# Output of a DFT surrogate for possibly hypothetical materials

ML-DFT-r2SCAN gives HfF4 (P-1, No. 2) an average phonon frequency of 302 cm^-1.